Machine-learning estimates, not calculations

- SrV2O6(001) [Pnma] on top of CdF2(111) [Fm-3m]: surrogate r2SCAN+rVV10 work of separation 0.81 J/m²
- Fd-3m LaRu2(110) on Imm2 Cu2SnTe3(010): surrogate r2SCAN+rVV10 work of separation 1.84 J/m²
- Fdd2 TiP2S6(100) on I-4 ZnAl2Se4(100): surrogate r2SCAN+rVV10 work of separation 0.34 J/m²
- NdSb(100) [Fm-3m] on top of TiAl(110) [P4/mmm]: surrogate r2SCAN+rVV10 work of separation 1.6 J/m²